ML estimates for possibly hypothetical materials:

When cubic LuGa in Pm-3m, No. 221 is calculated with ML-r²SCAN, the resistivity at 300 K is 23.9 μΩ cm.